Compound	Space group	Theory	Resistivity at 300 K [μΩ cm]
Gd2ZnInAg3Pd	P-6m2	ML-r2SCAN	39.2